Calculated results with some random noise added

approximate HSE06 run on 2H-WS2 (P63/mmc), Cl on the S site paired with Re at a W site finished: +1/0 level, VBM-referenced = 0.47 eV
approximate HSE06 run on beta-Ga2O3, one Li atom in place of a host Ga atom with substitutional Li on the Ga site as its nearest neighbour finished: energy of the -1/-3 transition above the valence band top = 2.14 eV
approximate HSE06 run on monoclinic ZrO2, nearest-neighbor pair of an O_i interstitial and Ta in place of one Zr atom (remark: Ta_Zr–O_i(+1) is lower with its parts further apart) finished: location of ε(+2/+1) above the valence band edge = 0.76 eV
approximate HSE06 run on SiGe, ordered as zinc blende (the real alloy is random), nearest-neighbor pair of an extra, interstitial O atom and a Ge vacancy (remark: the host may rearrange around v_Ge–O_i(-1); v_Ge–O_i(-2) can rearrange into a lower defect; the host may rearrange around v_Ge–O_i(-2); v_Ge–O_i can rearrange into a lower defect) finished: transition level above valence band (-1/-2) = 0.84 eV
approximate HSE06 run on C (Fd-3m), nearest-neighbor pair of silicon replacing a carbon atom and sulfur replacing a carbon atom finished: +2/+1 level, VBM-referenced = 2.28 eV
approximate HSE06 run on fluorite CaF2, Na_Ca-F_i pair finished: transition level above valence band (0/-1) = 1.27 eV
approximate HSE06 run on wurtzite GaN (P63mc), complex of As occupying one N site and the Mn_Ga substitutional defect at nearest-neighbour separation finished: +2/+1 ionization level above the VBM = 0.51 eV
approximate HSE06 run on alpha-quartz SiO2 (P3221), complex of substitutional P on the Si sublattice and a F atom at an interstitial site (remark: P_Si–F_i(0) is lower with its parts further apart) finished: transition level for +1/0 relative to the VBM = 0.72 eV
approximate HSE06 run on monoclinic HfO2, Sr on Hf's site next to Zr on Hf's site finished: transition level for 0/-1 relative to the VBM = 0.88 eV
approximate HSE06 run on α-Al2O3, Hf_Al substitution next to substitutional Y on the Al sublattice finished: transition level above valence band (0/-1) = 7.14 eV
approximate HSE06 run on rhombohedral LaAlO3, complex of a vacant O site and the V_O defect at nearest-neighbour separation finished: transition level above valence band (+1/0) = 3.67 eV
approximate HSE06 run on wurtzite ZnO, Al on Zn's site next to Cu on Zn's site finished: +1/0 ionization level above the VBM = 2.5 eV
approximate HSE06 run on zinc-blende GaAs (F-43m), vacant Ga site and the Te-on-As substitution side by side finished: -1/-2 level, VBM-referenced = -0.09 eV
approximate HSE06 run on zinc-blende SiC, Al on Si's site next to B on C's site finished: location of ε(0/-1) above the valence band edge = 1.52 eV
approximate HSE06 run on silicon, C on the Si sublattice in the first coordination shell of Au at a site normally held by Si (remark: at or just beyond a band edge in HSE06) finished: energy of the -1/-2 transition above the valence band top = 1.28 eV
approximate HSE06 run on HfZrO4 (Pc), V_O-V_Zr pair, an ordered alloy finished: transition level above valence band (-2/-3) = 5.16 eV
approximate HSE06 run on bixbyite Sc2O3, magnesium replacing a scandium atom beside substitutional magnesium on the scandium sublattice finished: ε(0/-2) − E_V = 2.3 eV
approximate HSE06 run on rutile TiO2, substitutional Al on the Ti site immediately neighbouring the F-on-O substitution (remark: sensitive to the host's soft mode) finished: transition level above valence band (+1/0) = -0.12 eV
approximate HSE06 run on 2H-WSe2, Nb_W substitution next to the W vacancy finished: ε(-1/-2) referenced to the valence band edge = 0.53 eV
approximate HSE06 run on β-Si3N4, B on Si's site next to C on N's site finished: +2/+1 thermodynamic level (from VBM) = 0.81 eV
approximate HSE06 run on zinc-blende InP, nearest-neighbor pair of S substituting for P and a P_In substitution (remark: at or just beyond a band edge in HSE06) finished: location of ε(+2/+1) above the valence band edge = 0.07 eV
approximate HSE06 run on A-type La2O3, N atom occupying an O site beside Hf replacing a La atom finished: transition level above valence band (+3/0) = 1.97 eV
approximate HSE06 run on wurtzite BeO, F_O-V_O pair finished: position of the 0/-1 level above the VBM = 7.09 eV
approximate HSE06 run on diamond-cubic Ge (Fd-3m), nearest-neighbour pair of the S_Ge substitutional defect and a single Si atom replacing Ge (remark: at or just beyond a band edge in HSE06) finished: E(0/-1) − E_VBM = 1.33 eV
approximate HSE06 run on bixbyite Y2O3, vacancy left by a missing O atom with Zr at a site normally held by Y as its nearest neighbour (remark: at or just beyond a band edge in HSE06) finished: ε(-2/-3) referenced to the valence band edge = 5.84 eV